Surrogate-model predictions for possibly hypothetical materials:

Calculations on B7CaNb5Zr (space group P6/mmm) with ML-r2SCAN meta-GGA yield a bulk resistivity at room temperature of 21.9 uOhm cm.